Values estimated by a neural network for materials that may not exist (not simulated directly)

[ML-DFT-r2SCAN] Ti2Pt2GeSi (space group Pm): hole mass = 1.2 m0
[ML-r2SCAN+rVV10] monoclinic LaB6SbSe12 (space group Cm, no. 8): hole mass = 1.8 m0
[ML-DFT-r2SCAN] monoclinic Ag(NO3)2 (space group C2/c, no. 15): hole mass = 1.9 m0
[ML-r2SCAN+rVV10] orthorhombic Cs5U2S4AtCl8 (space group Immm, no. 71): hole mass = 6 m0
[ML-DFT-r2SCAN] hexagonal Li3Ta7O19 (space group P63/m, no. 176): hole mass = 3 m0
[ML-DFT-r2SCAN] La4Mn3O12 (space group P21/c): hole mass = 6 m0
[ML-DFT-r2SCAN] Lu2Ca(LaO4)2(CrO3)2 (space group P21/m): hole mass = 6 m0
[ML-r2SCAN+rVV10] triclinic C5H9N2NaO6 (space group P-1, no. 2): hole mass = 10 m0
[ML-r2SCAN+U] B3Co2TiO9 (space group C2): hole mass = 6 m0
[ML-r2SCAN+rVV10] rhombohedral LaHICl (space group R3m, no. 160): hole mass = 2.0 m0
[ML-r2SCAN+U] orthorhombic Br2GaF7 (space group Cmcm, no. 63): hole mass = 5 m0
[ML-r2SCAN+rVV10] tetragonal CsSrP3 (space group I41/a, no. 88): hole mass = 2.6 m0
[ML-r2SCAN+rVV10] monoclinic C10H10In2N8S2 (space group P21/c, no. 14): hole mass = 6 m0
[ML-r2SCAN+rVV10] Cs2Rb2TiZnPd3S8 (space group P-1): hole mass = 5 m0
[ML-r2SCAN+rVV10] triclinic K6SbAs2S9 (space group P-1, no. 2): hole mass = 8 m0
[ML-DFT-r2SCAN] LiHgIrS3 (space group P21/m): hole mass = 1.1 m0
[ML-r2SCAN+U] Ni5(SeO3)4Br2 (space group P-1): hole mass = 7 m0
[ML-r2SCAN+rVV10] trigonal KGdMgBr6 (space group P-31c, no. 163): hole mass = 5 m0
[ML-DFT-r2SCAN] Ba3Al2N4 (space group C2/m): hole mass = 1.3 m0
[ML-r2SCAN+rVV10, without spin-orbit coupling, averaged at 300 K, over all directions] ZnGa2Te3Se (space group P1): average hole effective mass = 0.5 m0
[ML-r2SCAN+rVV10] rhombohedral C3H4TlN7O (space group R3, no. 146): hole mass = 6 m0
[ML-DFT-r2SCAN] orthorhombic LaO(OH) (space group Pmn21, no. 31): hole mass = 2.0 m0
[ML-r2SCAN+rVV10] monoclinic Cs2CaThSe4 (space group P2/m, no. 10): hole mass = 1.1 m0
[ML-r2SCAN+rVV10] triclinic C16H12O2S (space group P-1, no. 2): hole mass = 8 m0
[ML-r2SCAN+rVV10] BaErCuSe3 (space group Cmcm): hole mass = 0.7 m0
[ML-DFT-r2SCAN] tetragonal Ba6HfTi3Ge2O18 (space group P-42c, no. 112): hole mass = 4 m0
[ML-r2SCAN+rVV10] Zn2CaCl6 (space group C2/c): hole mass = 3.2 m0
[ML-r2SCAN+rVV10] monoclinic Mn6H21F3N2 (space group P21, no. 4): hole mass = 9 m0
[ML-r2SCAN+rVV10] C10H16ClRu2S4Sb (space group P-1): hole mass = 16 m0
[ML-DFT-r2SCAN] tetragonal BaNa2LiLuSe3S5 (space group I-4, no. 82): hole mass = 1.9 m0
[ML-DFT-r2SCAN] KAgZrSe3 (space group P21/m): hole mass = 0.8 m0
[ML-r2SCAN+rVV10] hexagonal RbSmTe2 (space group P63/mmc, no. 194): hole mass = 0.6 m0